These calculated values have been blurred a little, so none is exact

Lu on the Hf sublattice and one S atom in place of a host O atom side by side in monoclinic HfO2 was studied in approximate HSE06 (remark: the host may rearrange around Lu_Hf–S_O(+5); Lu_Hf–S_O(+5) may not be converged; a level of Lu_Hf–S_O may be missing), where its (+5/+3) level measured from the valence band maximum equals 1.47 eV.